{"formula": "trigonal Np1 O9 Sr3 Ti2", "sg": "P-3m1", "xc": "ML-DFT (r2SCAN)", "valence-band hole effective mass within the ab plane [m₀]": 7.4}
{"formula": "tetragonal In3 Na1 S2 Sb2", "sg": "P-4m2", "xc": "ML-r2SCAN+rVV10", "valence-band hole effective mass within the ab plane [m₀]": 0.33}
{"formula": "tetragonal F8 Rb2 U1", "sg": "I4/mmm", "xc": "ML-DFT (r2SCAN)", "valence-band hole effective mass within the ab plane [m₀]": 11.6}
{"formula": "trigonal Eu1 Ni1 O6 Ru1", "sg": "P312", "xc": "ML-r2SCAN+U", "valence-band hole effective mass within the ab plane [m₀]": 9.2}
{"formula": "hexagonal Al11 Be1 La1 O19", "sg": "P6₃mc", "xc": "ML-DFT (r2SCAN)", "valence-band hole effective mass within the ab plane [m₀]": 3.12}
{"formula": "trigonal La6 Mn1 S14 Sn2", "sg": "P3", "xc": "ML-DFT (r2SCAN)", "valence-band hole effective mass within the ab plane [m₀]": 7.4}
{"formula": "rhombohedral Bi9 In2 Na2 Te7 W6", "sg": "R3", "xc": "ML-r2SCAN+rVV10", "valence-band hole effective mass within the ab plane [m₀]": 1.15}
{"formula": "tetragonal Cs2 Cu1 K1 O2", "sg": "P4₂/mnm", "xc": "ML-r2SCAN+rVV10", "valence-band hole effective mass within the ab plane [m₀]": 6.8}
{"formula": "rhombohedral Ag1 O8 S2 Sc1", "sg": "R-3", "xc": "ML-DFT (r2SCAN)", "valence-band hole effective mass within the ab plane [m₀]": 6.8}
{"formula": "SrMg30CoO32", "sg": "P4/mmm", "xc": "ML-r2SCAN+U", "valence-band hole effective mass within the ab plane [m₀]": 16.9}
{"formula": "tetragonal Ba1 Bi6 Cs6 O21 Sr2", "sg": "I4/mmm", "xc": "ML-DFT (r2SCAN)", "valence-band hole effective mass within the ab plane [m₀]": 3.4}
{"formula": "tetragonal Cs1 Cu1 F3", "sg": "I4/mcm", "xc": "ML-DFT (r2SCAN)", "valence-band hole effective mass within the ab plane [m₀]": 6.0}
{"formula": "hexagonal Ga2 O1 Se3 Si2", "sg": "P6₃mc", "xc": "ML-r2SCAN+rVV10", "valence-band hole effective mass within the ab plane [m₀]": 1.15}
{"formula": "tetragonal B1 Nb1 O4", "sg": "I-4", "xc": "ML-DFT (r2SCAN)", "valence-band hole effective mass within the ab plane [m₀]": 3.7}
{"formula": "tetragonal As1 In1 O4", "sg": "I-4", "xc": "ML-DFT (r2SCAN)", "valence-band hole effective mass within the ab plane [m₀]": 8.0}
{"formula": "tetragonal Br1 Nb1 O3 Rb2", "sg": "I4mm", "xc": "ML-DFT (r2SCAN)", "valence-band hole effective mass within the ab plane [m₀]": 1.19}